# Learned estimates of DFT results for known or invented materials (not simulated directly)

τ-Ni20Al3B6, (1 1 1) surface by ML-PBEsol -> work function 4.99 eV
Ba3V2O8(01-12) [R-3m] with a Sr2ZnN2(001) [I4/mmm] overlayer by ML-r²SCAN+rVV10 with HSE06 band edges -> valence offset (film less substrate) 4.11 eV
Na(110) on fluorite-type CdF2(111) by ML-r²SCAN+rVV10 (remark: this method failed a lab check) -> work of separation 1.06 J/m²
BaP2O6 (barium metaphosphate) [C2/m], P_i defect by ML-DD-RSH-CAM (remark: further charges may be stable) -> transition level above valence band (0/-1) 6.84 eV
melt-quenched amorphous tantalum strontium oxynitride (Ta0.87Sr0.13O1.129N0.784) by ML-r²SCAN+rVV10 (remark: a learned potential made the glass) -> Young's modulus 119 GPa
In0.1875Al0.8125As0.0625Sb0.9375/In0.375Al0.625As0.375Sb0.625 interface on InAs(001) by ML-HSE06+SOC (remark: this method failed a lab check) -> electron barrier from the first layer into the second -0.26 eV
Na2GaAlS4 [I-4] by ML-r²SCAN+rVV10 -> hole mass 1.29 m_e
R3c BiAlO3(11-20) on Fm-3m ScN(100) by ML-r²SCAN+rVV10 (remark: this method failed a lab check) -> work of separation 1.44 J/m²
Cs4Na3CaSbTe3 [P4/nmm] by ML-r²SCAN+rVV10 -> formation energy -1.20 eV/atom
BaAgCd2 [Cmcm] by ML-r2SCAN -> plasma frequency 3.89 eV
crystalline HfTaC2 on amorphous ZrO2 by ML-r2SCAN (remark: a learned potential made the glass) -> unrelaxed work of separation 2.17 J/m²
La2AgCuO2At2 [P-4m2] by ML-HSE06 -> predicted band gap 1.84 eV
Ta2Co on CdS(0001) by ML-r²SCAN with HSE06 band edges (remark: this method failed a lab check) -> electron barrier -0.23 eV
Li6ZnF8 [P3m1] by ML-r2SCAN -> mean electron effective mass 0.78 m_e
amorphous Ga6S46Se48 by ML-r²SCAN+rVV10 (remark: a learned potential made the glass) -> density 3.27 g/cm³
amorphous Nb43Hf43Si14 oxide by ML-r2SCAN (remark: a learned potential made the glass) -> static dielectric constant 16.4
P3221 SiO2(01-11) on Pm-3m BaSnO3(110) by ML-r²SCAN+rVV10 with HSE06 band edges -> valence offset (film less substrate) -1.01 eV
melt-quenched amorphous Al0.89Nb0.08W0.03O1.63 by ML-r²SCAN with HSE06's shift (remark: a learned potential made the glass; this method failed a lab check) -> predicted Tauc gap 4.43 eV
melt-quenched amorphous Ta0.36Zr0.29La0.21Ge0.14O2.07 by ML-r²SCAN+rVV10 (remark: a learned potential made the glass) -> Young's modulus 97 GPa
A15 molybdenum, isolated Si impurity by ML-r2SCAN -> heat of solution from its element -0.81 eV
Zr2TiFe3PdAs4 [Pm] by ML-r2SCAN -> bulk modulus 125 GPa
Ag [R-3m], dilute Al solute by ML-r²SCAN+rVV10 -> heat of solution from its element -0.13 eV
TiNb2Mo [F-43m] by ML-r2SCAN -> bulk modulus 175 GPa
melilite-type Er2Be2SiO7 by ML-r2SCAN (remark: 4f levels left out) -> predicted band gap 6.03 eV